Approximate values: calculated results with some random noise added.

If you need the segregation energy ΔE<sub>seg</sub> vs. bulk for the arsenic impurity occupying germanium site 3 in plane 5, surrounded by 3 Ge and 1 Si, at an amorphous Ti<sub>0.50</sub>(Si,Ge)0.50 contact on Si<sub>0.5</sub>Ge<sub>0.5</sub> (sample 9), approximate r2SCAN (Ansatz, on VASP's structure) gives about -0.29 eV.
With exchange and correlation described by approximate r2SCAN meta-GGA, the E(2+/0) - E<sub>VBM</sub> for the silicon–chlorine complex (Si<sub>Ga</sub>–Cl<sub>O</sub>) in β-Ga<sub>2</sub>O<sub>3</sub> (C2/m) (remark: at or just beyond a band edge in HSE06) is about 3.98 eV.
The approximate HSE06 hybrid DFT value of the pair binding energy for neutral defects (energy cost of separating the pair) for the vacancy–gallium complex (V<sub>O</sub>–Ga<sub>In</sub>) in cubic In<sub>2</sub>O<sub>3</sub> is 0.81 eV.
If you need the interfacial segregation energy relative to bulk Al<sub>0.25</sub>Ga<sub>0.75</sub>N for substitutional Ge on the Al or Ga site at the Al<sub>0.25</sub>Ga<sub>0.75</sub>N/GaN(0001) heterointerface (2.85×10¹⁴/cm²), approximate r2SCAN meta-GGA gives about -0.1 eV.
The metastable E(3+/2+) - E<sub>VBM</sub> that approximate HSE06 hybrid DFT assigns to the hafnium–carbon complex (Hf<sub>In</sub>–C<sub>O</sub>) in cubic In<sub>2</sub>O<sub>3</sub> (remark: C_O–Hf_In(+2) has rearranged away from the named sites) is 1.49 eV.
The short answer is that the approximate HSE06 hybrid DFT pair binding energy for Fermi level in the middle of the gap (energy cost of separating the pair) for the zinc–nitrogen complex (Zn<sub>Ga</sub>–N<sub>P</sub>) in zinc-blende GaP (F-43m) is 0.28 eV.
In the approximate r2SCAN meta-GGA description of N on O's site next to Ti on In's site in bixbyite In2O3 (Ia-3), the E(d = 4.3 Å) − E(nearest pair) for q = 0 (lowest found) is 0.31 eV.
For the phosphorus impurity occupying germanium site 4 in plane 3, surrounded by 3 Ge and 1 Si, at an amorphous Ti<sub>0.50</sub>(Si,Ge)0.50 contact on Si<sub>0.5</sub>Ge<sub>0.5</sub> (sample 4), the ΔΦ<sub>Bn</sub> at the approximate r2SCAN (VASP, relaxed, force limit: 0.01) level of theory is about -0.41 eV.
Here the metastable E<sub>CBM</sub> - E(6+/5+) for the zinc–nitrogen complex (Zn<sub>Ga</sub>–N<sub>O</sub>) in β-Ga<sub>2</sub>O<sub>3</sub> (C2/m) (remark: N_O–Zn_Ga(+6) is lower with its parts further apart; N_O–Zn_Ga(+6) may not be converged) is given by approximate HSE06 hybrid DFT as 3.6 eV.
The value we adopt for the approximate HSE06 hybrid DFT metastable E<sub>CBM</sub> - E(−/2−) of the carbon–carbon complex (C<sub>O</sub>–C<sub>Al</sub>) in corundum (Al<sub>2</sub>O<sub>3</sub>) (remark: a level of C_Al–C_O may be missing) is about 1.98 eV.
Property: segregation energy per defect; system: a Σ3(112) grain boundary in Cu with C at interstitial sites 1 and 2; approximate r2SCAN meta-GGA value: -0.1 eV.
When vacancy-assisted diffusion of substitutional tin on iridium sites in fcc Ir is treated with approximate r2SCAN meta-GGA, the vacancy formation energy (E<sub>vf</sub>) is about 2.3 eV.
The approximate HSE06 hybrid DFT value of the pair binding energy for (Zn<sub>Ga</sub>–V<sub>As</sub>)<sup>2+</sup> formed from Zn<sub>Ga</sub><sup>-</sup> + V<sub>As</sub><sup>+</sup> + 2 h⁺ (energy cost of separating the pair) for Zn on Ga's site next to a vacancy of As in CuAu-I ordered InGaAs2 (P-4m2, an ordered alloy) is about 0.8 eV.
We report the approximate r2SCAN meta-GGA shift of the VBO and CBO (Al<sub>0.25</sub>Ga<sub>0.75</sub>As − GaAs) for Sb in place of As at the interface of Al0.25Ga0.75As on GaAs(001) (1.56×10¹⁴ per cm²) as about 0.01 eV.
